Machine-learning estimates, not calculations

According to ML-predicted HSE06, Al in place of one Si atom paired with interstitial Co in 3C-SiC has a pair binding energy for a Fermi level at mid-gap of 0.89 eV.
At the surrogate HSE06 level, one Sr atom in place of a host Si atom next to substitutional Mg on the Si site in alpha-quartz SiO2 (P3221) shows a binding energy for all-neutral constituents of 4.14 eV.
According to surrogate HSE06, the Ag-on-Hf substitution immediately neighbouring the Si-on-O substitution in monoclinic HfO2 (P21/c) has a binding energy associated with Ag_Hf(-3) + Si_O(+4) → Ag_Hf–Si_O(+1) of 4.63 eV.
According to surrogate HSE06, a nearest-neighbor pair of substitutional Sb on the Si sublattice and Cl replacing a Si atom in silicon (remark: shallow levels aren't counted) has a +2/+1 charge-state transition energy above the VBM of 0.55 eV.
According to ML-HSE06, one Sr atom in place of a host Ga atom and Sc substituting for Ga on neighbouring sites in wurtzite GaN (P63mc) has a binding energy, neutral complex from neutral partners of 0.06 eV.
At the ML-estimated HSE06 level, a nearest-neighbor pair of sulfur substituting for oxygen and a rhenium atom occupying a gallium site in beta-Ga2O3 (C2/m) shows a binding energy at E_F = the host's own trapped hole's level of -3.42 eV.
At the ML-estimated HSE06 level, Ta substituting for Zr and Fe on the Zr sublattice on neighbouring sites in monoclinic ZrO2 (remark: shallow levels aren't counted) shows a +1/0 level relative to the VBM of 1.07 eV.
At the surrogate HSE06 level, O at an interstitial site and C substituting for O side by side in bixbyite In2O3 shows a E_B (neutral) of 3.83 eV.